wurtzite-stannite copper zinc silicon selenide, hydrogen in an interstitial position (H_i), at the allowed chemical potentials that minimize its formation energy by ML-r2SCAN with HSE06 band edges (remark: further charges may be stable) → formation energy ΔE_f with the Fermi level at the center of the bandgap 1.80 eV
SiSeS (C2/m), interstitial H, in the growth that favours it most by ML-r2SCAN+rVV10 with HSE06 band edges (remark: further charges may be stable) → formation energy ΔE_f with the Fermi level at the center of the bandgap 1.89 eV
gallium niobate (GaNbO4) (P-1), boron in an interstitial position (B_i) by an ML model of the study of a defect (r2SCAN, against HSE06's band edges) (remark: further charges may be stable) → defect formation energy at mid-gap under the most favorable growth conditions -0.36 eV
RbCuBAlTe4 (I-4), hydrogen in an interstitial position (H_i) by an ML model of the study of a defect (r2SCAN, against HSE06's band edges) (remark: further charges may be stable) → defect formation energy at mid-gap under the most favorable growth conditions 1.14 eV
MgTaO3 (C2), cobalt in an interstitial position (Co_i) by an ML model of the study of a defect (r2SCAN, against HSE06's band edges) (remark: further charges may be stable) → defect formation energy at mid-gap under the most favorable growth conditions 2.88 eV
YAuSe2 (P-421m), chromium substituting for yttrium (Cr_Y) by an ML model of the study of a defect (r2SCAN, against HSE06's band edges) (remark: further charges may be stable) → defect formation energy at mid-gap under the most favorable growth conditions 0.88 eV
GaAl3Sb4 (P-43m), Si on Sb's site by an ML model of the study of a defect (r2SCAN+rVV10, against HSE06's band edges) (remark: further charges may be stable) → defect formation energy at mid-gap under the most favorable growth conditions 0.52 eV
CoInZrSe3 (Cmcm), hydrogen in an interstitial position (H_i) by an ML model of the study of a defect (r2SCAN+rVV10, against HSE06's band edges, with one trapped carrier's self-interaction removed) (remark: further charges may be stable) → defect formation energy at mid-gap under the most favorable growth conditions 1.33 eV
Cd11Al14O32 (C2), palladium substituting for aluminum (Pd_Al) by an ML model of the study of a defect (r2SCAN, against HSE06's band edges) (remark: further charges may be stable) → defect formation energy at mid-gap under the most favorable growth conditions 2.97 eV
NaLi5BeTe4 (R-3m), Li on Be's site, in the growth that favours it most by ML-r2SCAN with HSE06 band edges (remark: further charges may be stable) → formation energy ΔE_f with the Fermi level at the center of the bandgap -0.41 eV
bismuth oxyselenide (Bi2O2Se) (P-3m1), oxygen vacancy (V_O), at the allowed chemical potentials that minimize its formation energy by ML-r2SCAN with HSE06 band edges (remark: further charges may be stable) → formation energy ΔE_f with the Fermi level at the center of the bandgap -0.04 eV
HgZn4Te5 (P3m1), N on Te's site by an ML model of the study of a defect (r2SCAN+rVV10, against HSE06's band edges) (remark: further charges may be stable) → defect formation energy at mid-gap under the most favorable growth conditions 2.56 eV
BaGe2P2 (P42mc), sodium in an interstitial position (Na_i), at the allowed chemical potentials that minimize its formation energy by ML-r2SCAN with HSE06 band edges (remark: further charges may be stable) → formation energy ΔE_f with the Fermi level at the center of the bandgap 1.28 eV
Li4UO5 (I4/m), interstitial H, in the growth that favours it most by ML-r2SCAN with HSE06 band edges (remark: further charges may be stable) → formation energy ΔE_f with the Fermi level at the center of the bandgap 0.43 eV
Sr3Te2Br2 (R-3m), bismuth substituting for strontium (Bi_Sr) by an ML model of the study of a defect (r2SCAN+rVV10, against HSE06's band edges, with one trapped carrier's self-interaction removed) (remark: further charges may be stable) → defect formation energy at mid-gap under the most favorable growth conditions 0.83 eV
CaWO4 (I41/a), interstitial Cl by an ML model of the study of a defect (r2SCAN, against HSE06's band edges) (remark: further charges may be stable) → defect formation energy at mid-gap under the most favorable growth conditions 4.10 eV
Zn2AlPN4 (I-4), neodymium substituting for zinc (Nd_Zn) by an ML model of the study of a defect (r2SCAN, against HSE06's band edges) (remark: further charges may be stable) → defect formation energy at mid-gap under the most favorable growth conditions 2.74 eV
Ra6TbY2Sb3O18 (P21/c), C on O's site, in the growth that favours it most by ML-r2SCAN with HSE06 band edges (remark: further charges may be stable) → formation energy ΔE_f with the Fermi level at the center of the bandgap 5.37 eV
CaLa2Al2ZrO9 (P3c1), silver in an interstitial position (Ag_i) by an ML model of the study of a defect (r2SCAN, against HSE06's band edges) (remark: further charges may be stable) → defect formation energy at mid-gap under the most favorable growth conditions 6.46 eV
Al4InGaSb6 (Imm2), antimony interstitial (Sb_i), at the allowed chemical potentials that minimize its formation energy by ML-r2SCAN with HSE06 band edges (remark: further charges may be stable) → formation energy ΔE_f with the Fermi level at the center of the bandgap 3.05 eV
silicon carbide (SiC) (F-43m), boron substituting for carbon (B_C), at the allowed chemical potentials that minimize its formation energy by ML-r2SCAN with HSE06 band edges (remark: further charges may be stable) → formation energy ΔE_f with the Fermi level at the center of the bandgap 1.82 eV
CsPbVO4 (P21/m), zinc substituting for vanadium (Zn_V), at the allowed chemical potentials that minimize its formation energy by ML-r2SCAN with HSE06 band edges (remark: further charges may be stable) → formation energy ΔE_f with the Fermi level at the center of the bandgap 2.40 eV
Li2CdSiSe4 (Pmn21), lithium-on-silicon antisite (Li_Si), at the allowed chemical potentials that minimize its formation energy by ML-r2SCAN+rVV10 with HSE06 band edges (remark: further charges may be stable) → formation energy ΔE_f with the Fermi level at the center of the bandgap 1.64 eV
CdNiS2 (Pmn21), cadmium vacancy (V_Cd), at the allowed chemical potentials that minimize its formation energy by ML-r2SCAN with HSE06 band edges (remark: further charges may be stable) → formation energy ΔE_f with the Fermi level at the center of the bandgap 1.09 eV
magnesium tetraboride (MgB4) (Pnma), aluminum substituting for boron (Al_B), at the allowed chemical potentials that minimize its formation energy by ML-r2SCAN with HSE06 band edges (remark: further charges may be stable) → formation energy ΔE_f with the Fermi level at the center of the bandgap 2.68 eV
ordered In0.75Al0.25Sb (I-42m), arsenic substituting for antimony (As_Sb), at the allowed chemical potentials that minimize its formation energy by ML-r2SCAN+rVV10 with HSE06 band edges (remark: further charges may be stable) → formation energy ΔE_f with the Fermi level at the center of the bandgap 0.14 eV
CaLaMgTaO6 (R3), tantalum-on-lanthanum antisite (Ta_La), at the allowed chemical potentials that minimize its formation energy by ML-r2SCAN with HSE06 band edges (remark: further charges may be stable) → formation energy ΔE_f with the Fermi level at the center of the bandgap -0.24 eV
La6WO12 (R-3), tungsten-on-lanthanum antisite (W_La), at the allowed chemical potentials that minimize its formation energy by ML-r2SCAN with HSE06 band edges (remark: further charges may be stable) → formation energy ΔE_f with the Fermi level at the center of the bandgap -0.53 eV
MgCd2ZnSe4 (I-4), Li on Zn's site, in the growth that favours it most by ML-r2SCAN+rVV10 with HSE06 band edges (remark: further charges may be stable) → formation energy ΔE_f with the Fermi level at the center of the bandgap 0.27 eV
RbY3Hf2O9 (P21), O vacancy, in the growth that favours it most by ML-r2SCAN with HSE06 band edges (remark: further charges may be stable) → formation energy ΔE_f with the Fermi level at the center of the bandgap -0.71 eV
SrSnSO6 (P312), Sn on Sr's site, in the growth that favours it most by ML-r2SCAN with HSE06 band edges (remark: further charges may be stable) → formation energy ΔE_f with the Fermi level at the center of the bandgap 1.61 eV